glassy Al–Zr–Hf–Si–O–N (27.1 at.% Al, 8.9 at.% Zr, 4.2 at.% Hf, 2.1 at.% Si, 31.2 at.% O and 26.6 at.% N) by ML-r2SCAN with HSE06's shift (remark: a learned potential made the glass; this method failed a lab check) => estimated Eg (Tauc) 3.78 eV
Ca2Be2Ti3GeO12 in No. 14 by ML-r2SCANh => electronic dielectric constant 4.13
BaSnO3 in No. 221, La substitutional on Ba by ML-HSE06 (remark: further charges may be stable) => (+/0) donor level above the valence band 2.53 eV
Mo in Im-3m, dilute Au solute by ML-r2SCAN => impurity solution energy relative to its pure element 1.25 eV